# Output of a DFT surrogate for materials that may not exist (not calculations)

ML-r²SCAN run on Pt2TaSc (Cmmm) finished: ε″ (interband, 1.25 eV) = 27.9
ML-r²SCAN run on Se2Ag6CuSb (C2/m) finished: ε″ (interband, 1 eV) = 15.3